Neural-network predictions for materials that may not exist (not calculations):

Formula & Space group & System & Method & Remark & Result \\
\hline
Fe$_4$Sn$_5$BSb$_8$ & I4/mcm & - & ML-DFT (r2SCAN) & without LO-TO splitting & highest Γ-point phonon frequency 466 cm-1 \\
Ti$_7$TaN$_8$ & Fm$\bar{3}$m & (100) facet & an ML model of the study of adsorption in HSE06+D4 (starting from r²SCAN's structures) & - & OH adsorption energy (HSE06+D4) -1.5 eV \\
TiSi/AlN(000$\bar{1}$) Schottky junction & - & - & ML-DFT (r2SCAN) & - & areal energy density of the interface 2.3 J m⁻² \\
Ag$_2$ZnSiS$_4$ & Pmn2$_1$ & - & ML-HSE06, on the structure from r²SCAN & - & ε$_∞$ (HSE06) 5.4 \\
Tm$_2$BaRuO$_6$ & R$\bar{3}$ & (10$\bar{1}$1) facet, from the bulk band edges & ML-DFT (r2SCAN) & 4f levels left out & ionization potential 3.0 eV \\
rhombohedral RbNdS$_2$(10$\bar{1}$4)/cubic Rb$_2$S(111) interface & - & - & ML-r²SCAN+rVV10 & this method failed a lab check & ideal work of separation (W$_{sep}$) 0.4 J m⁻² \\
β-Al$_{0.25}$In$_{0.5}$Ga$_{1.25}$O$_3$/β-Al$_{1.5}$In$_{0.25}$Ga$_{0.25}$O$_3$ grown on β-Ga$_2$O$_3$($\bar{2}$01) & - & - & an ML model of a dielectric-dependent hybrid with spin–orbit coupling & this method failed a lab check & VBM of β-Al$_{0.25}$In$_{0.5}$Ga$_{1.25}$O$_3$ relative to β-Al$_{1.5}$In$_{0.25}$Ga$_{0.25}$O$_3$ 0.6 eV \\
Ca$_2$Zn(PO$_4$)$_2$ & P$\bar{1}$ & - & ML-DFT (r2SCAN) & - & static k value 9 \\